# A fitted model's guesses (not calculations)

crystal  symmetry  case  method  remark  result
1L-WS₂ covered by a-Mg₀.₈Ca₀.₂O  -  -  ML-r2SCAN with hybrid band edges  a learned potential made the glass; this method failed a lab check  electron barrier height 2.80 eV
AgMg(110) in contact with ZnWO₄(010)  -  -  ML-r2SCAN+rVV10 with HSE06 band edges  -  Schottky barrier to the conduction band 0.39 eV
CaCoZn11  C2/m  -  ML-r2SCAN  -  elastic shear modulus 43.6 GPa
Gd₆Lu₃Ta₂Zn₂Ni₂₉  #166  -  ML-PBEsol  -  elastic shear modulus 70 GPa
La₂Ti₄Fe₄As₇  #6  (210) surface  an ML model of the study of adsorption in HSE06 (starting from r2SCAN+rVV10's structures)  -  O adsorption energy (HSE06) -1.59 eV
La₃Sn₇/Si(111) interface  -  -  ML-r2SCAN with HSE06 band edges  this method failed a lab check  Schottky barrier to the conduction band 0.43 eV
In₀.₆₈₇₅Al₀.₃₁₂₅As₀.₀₆₂₅Sb₀.₉₃₇₅–In₀.₆₂₅Ga₀.₃₇₅As₀.₀₆₂₅P₀.₉₃₇₅ heterointerface, strained to GaSb (001)  -  -  ML-HSE06 + spin-orbit coupling  this method failed a lab check  band offset VBM(first layer) − VBM(second layer) 0.69 eV
ZrO₂(110) [Fm3̄m] grown on MgCu₂(110) [Fd3̄m]  -  -  ML-r2SCAN+rVV10  this method failed a lab check  ideal work of separation 1.84 J/m2
ZnTaMo₃O₈  #9  -  ML-HSE06  -  predicted bandgap energy 2.25 eV
C₂₀H₂₂Br₂N₂O₂  #2  -  ML-r2SCAN+rVV10  -  electron effective mass 5.3 m_e
CaGd3Hf4N8  P-3m1  -  ML-r2SCAN  -  elastic shear modulus 156 GPa
ZnO(101̄0) [P6₃mc] grown on Bi₂TeO₆(010) [Cmce]  -  -  ML-r2SCAN+rVV10 with HSE06 band edges  -  band offset VBM(film) − VBM(substrate) 0.29 eV
Cs₃K₂Rb₃F₈  #2  -  ML-r2SCAN and HSE06  -  low-frequency dielectric constant 7.9
AlSb2Se  P-1  -  ML-r2SCAN  -  optical dielectric constant calculated with r2SCAN 9.1
MnZnN2  Pna21  -  ML-HSE06  -  clamped-ion dielectric permittivity ε(∞) 10.3
Ti₂Ir₂GeS  #122  (001) surface  ML-r2SCAN  -  E_surf 1.98 J/m2
NaPuSn2Cl8  P-1  -  ML-r2SCAN+rVV10  -  predicted bandgap energy 1.09 eV
Lu₅Ga₃O₁₂  #167  -  ML-HSE06  -  predicted bandgap energy 4.90 eV
LaAuBi  P63/mmc  -  ML-r2SCAN+rVV10  -  incompressibility 72 GPa
CaNi(TiO₃)₂  #148  (101̄4) surface, from the bulk band edges  ML-HSE06  -  ionisation energy 7.53 eV
AgAl₃As₂Te₂  #115  v(As)  ML-r2SCAN with HSE06 band edges  further charges may be stable  (0/-) charge transition level above the VBM 0.76 eV
RbZr₆Se₂S₁₀  #2  -  ML-r2SCAN  -  heat of formation -1.78 eV atom⁻¹
Zn₃S(Se₂)(TeS₃)  #198  -  ML-r2SCAN+rVV10  -  predicted bandgap energy 1.59 eV
amorphous Ge₂₃As₃₀Sb₂₃Se₂₄  -  -  ML-r2SCAN+rVV10  a learned potential made the glass  material density 5.18 g/cm³